Values estimated by a neural network:

## Np3O4Se2 (P3m1)
ML-r2SCAN+rVV10 results
plasma frequency ωp: 0.47 eV